Provenance: each value below was estimated by a machine-learned model emulating the named method, and none was calculated or measured. Some random noise has been added.

Applied to Pd(111) on MoC(10-10) with 7.3e14 atoms/cm² of H trapped beneath the film (remark: not checked against measurements), ML-estimated DFT-r2SCAN gives the relaxed separation energy per unit area as 1.9 J/m^2.
Modelling a film of Rh(001) on PdCoO2(01-12) with N at a dose of 5.8e14 cm^-2 at the interface (remark: this method has passed no lab check, and failed one on pairs that react) with ML-estimated r²SCAN+rVV10, one finds that the work of separation (relaxed separated slabs minus the joined interface, per unit area, with the impurity on its preferred side) is about 1.60 J/m^2.
The interfacial work of separation (both surfaces relaxed, impurity retained by the one that binds it more strongly) obtained with ML-estimated r²SCAN+rVV10 for the interface between Mo(110) and Mo2C(101) containing 13.0 atoms of Ti per square nanometre (remark: this method has passed no lab check, and failed one on pairs that react) is about 5.0 J/m^2.
With ML-estimated r²SCAN+rVV10, the work of adhesion (energy per area to part the interface into relaxed surfaces, leaving the impurity where the energy is lower) for the Pd(111)-on-baddeleyite-structured HfO2(111) interface carrying S at an areal density of 9.2 nm^-2 (remark: this method failed a lab check: a work of adhesion's change between two substrates) is 0.3 J/m^2.
Based on ML-estimated DFT-r2SCAN, the relaxed separation work for Ru(0001) deposited over a sheet density of 4.5e14 Mn atoms per cm² on SrO(110) (remark: not checked against measurements) is estimated at about 2.4 J/m^2.
The relaxed interfacial work of separation that ML-estimated r²SCAN+rVV10 assigns to the Co(0001)/Sr-terminated SrHfO3(101) junction incorporating 3.8 atoms/nm² of N (remark: this method failed a lab check: a work of adhesion's change between two substrates) is 1.1 J/m^2.
ML-estimated r²SCAN+rVV10 | the Pd(001)/PdCoO2(01-12) boundary decorated with O at 4.4 atoms per nm² (remark: this method has passed no lab check, and failed one on pairs that react) | relaxed work of separation | about 2.02 J/m^2
The ML-estimated r²SCAN+rVV10 data give the impurity-modified work of separation for Au(111) on VSi2(0001) with Cl impurities at 5.6e14 cm⁻² where the two meet (remark: this method has passed no lab check, and failed one on pairs that react) as 0.4 J/m^2.
Question: For In(101) on Ta2O5(111) with 0.80 ML of B between them (remark: this method failed a lab check: a work of adhesion's change between two substrates), what is the impurity-modified work of separation in ML-estimated r²SCAN+rVV10? Answer: about 0.98 J/m^2.
The ML-estimated DFT-r2SCAN value of the relaxed separation work for W(110) deposited over C at an areal density of 13.4 nm^-2 on MgO(110) (remark: not checked against measurements) is 0.6 J/m^2.
